{"compound": "Ga2Mg2Ge2N", "space_group": "C2/m", "system": "neutral N vacancy, N-rich regime", "method": "ML-r2SCAN", "defect formation energy [eV]": 2.1}
{"compound": "Be4B on an AlN (0001) substrate", "method": "ML-r2SCAN", "interface energy [J/m²]": 1.9}
{"compound": "crystalline Mo3WN4 on top of a-ZrO2", "method": "ML-r2SCAN", "remark": "a learned potential made the glass; this method failed a lab check", "effective work function [eV]": 4.0}
{"compound": "(100)-oriented Fe5MnB3 surface", "space_group": "C222", "method": "ML-PBEsol", "surface energy [J/m²]": 3.4}
{"compound": "1L-MoSSe (S side down) contacted by TiTe2", "method": "ML-r2SCAN+rVV10 with HSE06 band edges", "remark": "this method failed a lab check", "electron barrier [eV]": 0.6}
{"compound": "Ba4Ta2WO12", "space_group": "P-3m1", "method": "ML-HSE06", "electronic permittivity": 4.2}
{"compound": "In4Ca6Sr10As2Se17", "space_group": "P-42m", "method": "ML-r2SCAN+rVV10", "bulk modulus [GPa]": 47}
{"compound": "NaBe26S26At", "space_group": "Cm", "method": "ML-HSEsol", "predicted band gap [eV]": 3.5}